{"formula": "rhombohedral manganese cobalt iridium nitride (MnCo3Ir2N2)", "sg": "R-3m", "xc": "ML-r²SCAN", "absorption cross section per unit volume of a small sphere in water from 400 to 700 nm [μm²/μm³]": 12.6}
{"formula": "Ti6TaPt5", "sg": "P2/m", "xc": "ML-r²SCAN", "absorption cross section per unit volume of a small sphere in water from 400 to 700 nm [μm²/μm³]": 14.8}
{"formula": "orthorhombic V-Mo-Ni compound V6Mo5Ni", "sg": "Immm", "xc": "ML-r²SCAN", "absorption cross section per unit volume of a small sphere in water from 400 to 700 nm [μm²/μm³]": 9.9}
{"formula": "hexagonal Ni2Ge3In", "sg": "P6/mmm", "xc": "ML-r²SCAN", "absorption cross section per unit volume of a small sphere in water from 400 to 700 nm [μm²/μm³]": 13.2}
{"formula": "tetragonal Ca4GeAs", "sg": "P4/mmm", "xc": "ML-r²SCAN", "absorption cross section per unit volume of a small sphere in water from 400 to 700 nm [μm²/μm³]": 8.61}
{"formula": "orthorhombic Cs2Mn15Tl3Ge6Sb7", "sg": "Cmce", "xc": "ML-r²SCAN", "absorption cross section per unit volume of a small sphere in water from 400 to 700 nm [μm²/μm³]": 15.8}
{"formula": "orthorhombic tungsten manganese silicide (W4MnSi2)", "sg": "Immm", "xc": "ML-r²SCAN", "absorption cross section per unit volume of a small sphere in water from 400 to 700 nm [μm²/μm³]": 10.5}
{"formula": "trigonal Ca-Au-Ga compound CaAu2Ga4", "sg": "P3m1", "xc": "ML-r²SCAN", "absorption cross section per unit volume of a small sphere in water from 400 to 700 nm [μm²/μm³]": 12.2}
{"formula": "hexagonal palladium boride (Pd3B)", "sg": "P6322", "xc": "ML-r²SCAN", "absorption cross section per unit volume of a small sphere in water from 400 to 700 nm [μm²/μm³]": 20.5}
{"formula": "hexagonal Ba-Au-Sn compound BaAu2Sn", "sg": "P63/mmc", "xc": "ML-r²SCAN", "absorption cross section per unit volume of a small sphere in water from 400 to 700 nm [μm²/μm³]": 26.9}
{"formula": "tetragonal V-Pd-Bi compound VPd12Bi3", "sg": "P4/mmm", "xc": "ML-r²SCAN", "absorption cross section per unit volume of a small sphere in water from 400 to 700 nm [μm²/μm³]": 12.2}
{"formula": "hexagonal La-Ni-Mg compound LaNiMg", "sg": "P63/mmc", "xc": "ML-r²SCAN", "absorption cross section per unit volume of a small sphere in water from 400 to 700 nm [μm²/μm³]": 18.3}
{"formula": "trigonal Cr-Zr compound Cr4Zr5", "sg": "P-3m1", "xc": "ML-r²SCAN", "absorption cross section per unit volume of a small sphere in water from 400 to 700 nm [μm²/μm³]": 13.5}
{"formula": "Cu3Ni3B2S8", "sg": "P-6m2", "xc": "ML-r²SCAN", "absorption cross section per unit volume of a small sphere in water from 400 to 700 nm [μm²/μm³]": 17.6}
{"formula": "tetragonal Cu-Ag-Sn-Pd compound Cu28Ag22SnPd", "sg": "I4/mmm", "xc": "ML-r²SCAN", "absorption cross section per unit volume of a small sphere in water from 400 to 700 nm [μm²/μm³]": 30.5}
{"formula": "monoclinic Y8AlGa2Ni4Sn7", "sg": "C2/m", "xc": "ML-r²SCAN", "absorption cross section per unit volume of a small sphere in water from 400 to 700 nm [μm²/μm³]": 13.9}
{"formula": "orthorhombic indium silicide (In5Si)", "sg": "Amm2", "xc": "ML-r²SCAN", "absorption cross section per unit volume of a small sphere in water from 400 to 700 nm [μm²/μm³]": 4.50}
{"formula": "tetragonal Sr2Ca2Si3Ge3Rh7", "sg": "P4/mmm", "xc": "ML-r²SCAN", "absorption cross section per unit volume of a small sphere in water from 400 to 700 nm [μm²/μm³]": 19.0}
{"formula": "orthorhombic La5Sb2Te2", "sg": "Cmce", "xc": "ML-r²SCAN+rVV10", "absorption cross section per unit volume of a small sphere in water from 400 to 700 nm [μm²/μm³]": 15.3}
{"formula": "MgZr3N", "sg": "Pm-3m", "xc": "ML-r²SCAN", "absorption cross section per unit volume of a small sphere in water from 400 to 700 nm [μm²/μm³]": 14.3}
{"formula": "tetragonal Ta-Rh-Zn compound TaRh5Zn4", "sg": "P4/mmm", "xc": "ML-r²SCAN", "absorption cross section per unit volume of a small sphere in water from 400 to 700 nm [μm²/μm³]": 15.4}
{"formula": "orthorhombic Zn-Ir-Ga compound Zn4IrGa8", "sg": "Pmm2", "xc": "ML-r²SCAN", "absorption cross section per unit volume of a small sphere in water from 400 to 700 nm [μm²/μm³]": 8.14}
{"formula": "tetragonal Pd-Cu-Nb compound Pd12CuNb3", "sg": "P4/mmm", "xc": "ML-r²SCAN", "absorption cross section per unit volume of a small sphere in water from 400 to 700 nm [μm²/μm³]": 8.47}
{"formula": "tetragonal Hf2Sc4Ti2V3N11", "sg": "P4mm", "xc": "ML-r²SCAN", "absorption cross section per unit volume of a small sphere in water from 400 to 700 nm [μm²/μm³]": 20.2}
{"formula": "trigonal Pt-Cu-Sn compound Pt2CuSn2", "sg": "P-3m1", "xc": "ML-r²SCAN+rVV10", "absorption cross section per unit volume of a small sphere in water from 400 to 700 nm [μm²/μm³]": 14.3}
{"formula": "Zr4Sc3NbC6N", "sg": "P4/mmm", "xc": "ML-r²SCAN", "absorption cross section per unit volume of a small sphere in water from 400 to 700 nm [μm²/μm³]": 13.5}
{"formula": "orthorhombic Cu-Mn compound Cu5Mn", "sg": "Cmmm", "xc": "ML-r²SCAN", "absorption cross section per unit volume of a small sphere in water from 400 to 700 nm [μm²/μm³]": 23.1}
{"formula": "monoclinic barium lanthanum sulfide (Ba2La3S6)", "sg": "C2/m", "xc": "ML-r²SCAN+rVV10", "absorption cross section per unit volume of a small sphere in water from 400 to 700 nm [μm²/μm³]": 1.65}
{"formula": "monoclinic aluminum titanium nitride (AlTi3N5)", "sg": "Pm", "xc": "ML-r²SCAN", "absorption cross section per unit volume of a small sphere in water from 400 to 700 nm [μm²/μm³]": 10.0}
{"formula": "monoclinic nickel iridium chloride (NiIrCl6)", "sg": "C2", "xc": "ML-r²SCAN+rVV10", "absorption cross section per unit volume of a small sphere in water from 400 to 700 nm [μm²/μm³]": 4.33}
{"formula": "monoclinic Ti-Ta-Nb compound TiTa2Nb6", "sg": "C2/m", "xc": "ML-r²SCAN", "absorption cross section per unit volume of a small sphere in water from 400 to 700 nm [μm²/μm³]": 15.1}
{"formula": "monoclinic Mg-Nb-Ir compound MgNb2Ir2", "sg": "Cm", "xc": "ML-r²SCAN", "absorption cross section per unit volume of a small sphere in water from 400 to 700 nm [μm²/μm³]": 10.2}